Every entry in this file is a machine-learned estimate of what the listed functional would return, not a calculated or measured result. Some random noise has been added.

Evaluating the work of separation for Cd(0001)/LaOBr(001) (matlockite structure) with 12.2 atoms of S per square nanometre between film and substrate (remark: not checked against measurements) with estimated r2SCAN gives 0.2 J/m².
Method: estimated r2SCAN; property: relaxed separation work; structure: an overlayer of Sn(100) on Al-ended 211 MAX-type V2AlC(0001) with N at 1/4 monolayer coverage at the buried interface (remark: not checked against measurements); value: about 1.02 J/m².
For a complex of substitutional C on the O site and substitutional Ba on the Y site at nearest-neighbour separation in bixbyite Y2O3, the estimated HSE06 defect binding energy (pair and separate parts all uncharged, positive means bound) is about 0.3 eV.
Here the binding energy (energy released when two neutral defects form a neutral pair) for a defect pair in SiGe with a single Au interstitial next to a single Zr interstitial is given by estimated HSE06 as 1.49 eV.
Modelling Bi on a host lattice site at the junction of Ta5Si3 (relaxed from COD 1528331) and Si(111) (remark: an idealized interface) with estimated r2SCAN, one finds that the dopant segregation energy (positive if the dopant prefers the semiconductor interior to every interface site) is about -0.7 eV.
Density functional theory with estimated r2SCAN puts the relaxed film-substrate work of separation for Zr(0001) in contact with AlF3(11-20) (rhombohedral trifluoride structure) across an interface containing 7.7e14 atoms/cm² of Mg (remark: not checked against measurements) at 0.7 J/m2.
With estimated r2SCAN, the relaxed adhesion energy (work per area to split the interface, minimized over which surface keeps the impurity) for the Sn(100)/β-silicon nitride-type Si3N4(0001) junction incorporating C at a dose of 8.7e14 cm^-2 (remark: not checked against measurements) is 0.1 J/m2.
Note that the estimated HSE06 pairwise binding energy for F substituting for Ge in the first coordination shell of interstitial O in Ge (remark: all defects neutral) is 1.7 eV.
The estimated HSE06 prediction for the binding energy (cost of moving the two defects far apart, all species neutral) of Ta occupying one W site next to a single Sb atom replacing S in monolayer WS2 is 0.87 eV.
At the estimated HSE06 level, the pair dissociation energy (energy needed to split the neutral pair into isolated neutral defects) for an interstitial Pt atom in the first coordination shell of one B atom in an interstitial position in Cu2O is 3.32 eV.
Note on Cd on the Si sublattice immediately neighbouring the Ga_Ge substitutional defect in SiGe, ordered as zinc blende (the real alloy is random): neutral complex binding energy with estimated HSE06 is 0.3 eV.
Next is a single Bi atom replacing Si located at the Si(110)/V3Ge boundary (remark: an idealized interface), where estimated r2SCAN puts the interfacial segregation energy at about -1.17 eV.
With the estimated r2SCAN functional, the interface segregation energy for one Pd atom in an interstitial position at an interface site in the Zn (hcp)/Si(110) stack (remark: an idealized interface) works out to -1.6 eV.
Result for F at an interstitial site placed at the RhSi-on-Ge(001) interface (remark: an idealized interface), estimated r2SCAN level, segregation energy (dopant energy at the best interface site minus that inside the semiconductor): -1.0 eV.
For the neutral-state binding energy of the defect formed when a vacancy on the Sb sublattice captures one Ag atom in an interstitial position in zinc-blende GaSb, estimated HSE06 yields 2.2 eV.
